Surrogate-model predictions

Within surrogate r2SCAN+rVV10, molybdenum trioxide (100) [Pnma] with a ferric oxide (10-11) [R-3c] overlayer is found to have an ideal work of separation (W_sep) of 0.3 J/m².